Task: estimate the ML-r2SCAN meta-GGA result for Ca7W5 (space group P2/m).
Answer: plasma frequency 2.4 eV

Task: estimate the ML-r2SCAN meta-GGA result for Ba2CuIn6Ga (space group R-3m).
Answer: plasma frequency 3.4 eV

Task: estimate the ML-r2SCAN meta-GGA result for Pd6NiGa2La3Ca2 (space group I4mm).
Answer: plasma frequency 3.1 eV

Q: What does ML-r2SCAN meta-GGA give for MnAl2HRh (space group Fm-3m)?
A: The plasma frequency is 4.5 eV.

Task: estimate the ML-r2SCAN meta-GGA result for Pt2Ga6In8Zn7 (space group I-4).
Answer: plasma frequency 4.8 eV

Task: estimate the ML-r2SCAN meta-GGA result for Ca9ZnBa2 (space group P4/mmm).
Answer: plasma frequency 2.2 eV

Q: What does ML-r2SCAN meta-GGA give for Cu3In12Zn11Ca4Ba2 (space group P4/mmm)?
A: The plasma frequency is 4.4 eV.

Q: What does ML-r2SCAN meta-GGA give for AuNiGa5TiZr2Ba (space group Pmmn)?
A: The plasma frequency is 2.7 eV.

Task: estimate the ML-r2SCAN meta-GGA result for CuY5Te4 (space group I4/m).
Answer: plasma frequency 1.6 eV

Q: What does ML-r2SCAN meta-GGA give for AlIr2Ba2 (space group Immm)?
A: The plasma frequency is 3.6 eV.

Q: What does ML-r2SCAN meta-GGA give for AlAuYLu (space group P4mm)?
A: The plasma frequency is 4.0 eV.

Q: What does ML-r2SCAN meta-GGA give for Zr3Se (space group P4_2/n)?
A: The plasma frequency is 1.5 eV.

Task: estimate the ML-r2SCAN meta-GGA result for Ir5RhSc6 (space group Cmmm).
Answer: plasma frequency 3.7 eV

Q: What does ML-r2SCAN meta-GGA give for Cu5InHf3Dy2 (space group Pmma)?
A: The plasma frequency is 2.7 eV.

Q: What does ML-r2SCAN meta-GGA give for Pt4Pd4NiCu6 (space group I4/mmm)?
A: The plasma frequency is 4.8 eV.

Q: What does ML-r2SCAN meta-GGA give for CuPtNi (space group R-3)?
A: The plasma frequency is 4.2 eV.

Q: What does ML-r2SCAN meta-GGA give for Y3Fe2B12Pt (space group P4/mmm)?
A: The plasma frequency is 2.2 eV.

Task: estimate the ML-r²SCAN+rVV10 result for La2PbTe (space group R-3m).
Answer: plasma frequency 1.5 eV

Task: estimate the ML-r2SCAN meta-GGA result for GaMnCrNb (space group F-43m).
Answer: plasma frequency 0.7 eV

Task: estimate the ML-r2SCAN meta-GGA result for InMo3W8N20 (space group P-62m).
Answer: plasma frequency 1.7 eV

Q: What does ML-r2SCAN meta-GGA give for CaTaNiAu (space group P-6)?
A: The plasma frequency is 3.1 eV.

Q: What does ML-r2SCAN meta-GGA give for Al24Sr16O48NSe3 (space group F-43m)?
A: The plasma frequency is 0.5 eV.

Q: What does ML-r2SCAN meta-GGA give for Al2ScHf (space group Imm2)?
A: The plasma frequency is 3.9 eV.

Q: What does ML-r2SCAN meta-GGA give for Co4Sr2CP3 (space group P-4m2)?
A: The plasma frequency is 3.1 eV.

Task: estimate the ML-r2SCAN meta-GGA result for InZn2Pd2Y (space group P-3m1).
Answer: plasma frequency 5.8 eV

Task: estimate the ML-r2SCAN meta-GGA result for Y3Sb3As4Pt6Rh4 (space group Immm).
Answer: plasma frequency 2.9 eV

Task: estimate the ML-r2SCAN meta-GGA result for Na2Ca2Bi3 (space group I213).
Answer: plasma frequency 2.1 eV

Q: What does ML-r2SCAN meta-GGA give for In5Zr2Y5 (space group P4_3)?
A: The plasma frequency is 2.0 eV.

Task: estimate the ML-r²SCAN+rVV10 result for La6N5 (space group P-3m1).
Answer: plasma frequency 2.7 eV

Task: estimate the ML-r²SCAN+rVV10, from the Fermi surface result for Ca4Bi2Cd2O12 (space group Amm2).
Answer: ⟨ħω_p⟩ 1.0 eV

Task: estimate the ML-r2SCAN meta-GGA result for Mn5Nb4Sc (space group P4/mmm).
Answer: plasma frequency 3.7 eV

Task: estimate the ML-r2SCAN meta-GGA result for Ga5RhY (space group P4/mmm).
Answer: plasma frequency 5.3 eV